CoCr2TiO6 in R3 (absolute temperature 300 K) was studied in ML-r²SCAN+U, where its isotopically pure lattice thermal conductivity equals 18.6 W/(m K).
Within ML-r²SCAN+rVV10, amorphous Nb35Se47S18 (remark: a learned potential made the glass) is found to have a Young's modulus of 45.0 GPa.
Within ML-DFT-HSE06, Li2TeS3 in P21/c is found to have an estimated band gap of 1.93 eV.
Within ML-DFT-r2SCAN, CaCdSe2 in P2/m is found to have a mean electron effective mass of 0.219 electron masses.
the PbSnO3/LaxBi1−xScO3 (x = 0.5) interface grown on K0.5Na0.5NbO3(001) was studied in an ML model of a dielectric-dependent hybrid + SOC (remark: this method failed a lab check), where its electron barrier from the first layer into the second equals 0.95 eV.
Within ML-DD-RSH-CAM, F_{O} in Pr2TeO6 in P212121 (remark: further charges may be stable; 4f levels left out) is found to have a transition level above valence band (0/-1) of 4.83 eV.
gold containing dissolved tantalum at 800 kelvin was studied in ML-DFT-r2SCAN, where its free energy of segregation to grain boundaries equals -0.15 eV.
the hexagonal MoS2(0001)/cubic BaSnO3(100) interface, fit 2 was studied in ML-r²SCAN+rVV10 with HSE06 band edges, where its valence offset (film less substrate) equals 0.92 eV.